ML estimates for real and hypothetical materials.

[ML-HSE06+SOC] In0.75Al0.25As/AlAs0.3125Sb0.6875 on GaAs0.5Sb0.5(001) (remark: this method failed a lab check): hole barrier from In₀.₇₅Al₀.₂₅As into AlAs₀.₃₁₂₅Sb₀.₆₈₇₅ = -0.28 eV